Estimates for ideal, clean interfaces

Compound, Theory, Remark, Work of separation W_sep [J m-2]
trigonal NiTe2(0001)/monoclinic CuAl(001), surrogate r²SCAN+rVV10, -, 1.38
Pd2Si(10−11) (Fe2P structure) with a TiN(001) overlayer, surrogate r²SCAN+rVV10, "this method has passed no lab check, and failed one on pairs that react", 1.59
hexagonal MoN(11-20)/hexagonal ScAl3C3(0001), surrogate r²SCAN+rVV10, this method failed a lab check: work of separation, 2.19
PbFCl-type CaHBr(001)/tetragonal RbN3(112), surrogate r²SCAN+rVV10, -, 0.18
Pm-3m ScPd3(111) on Pm-3m PbTiO3(110), surrogate r²SCAN+rVV10, this method failed a lab check: work of separation, 1.94
bcc V(100)/cubic ScPd3(111), surrogate r²SCAN+rVV10, -, 3.6
Pnma ThSe2(100) on Pm-3m RbCaF3(110), surrogate r²SCAN+rVV10, -, 0.93
Os(0001) on Ti2N(101) (anti-rutile structure), surrogate r²SCAN+rVV10, "this method has passed no lab check, and failed one on pairs that react", 4.03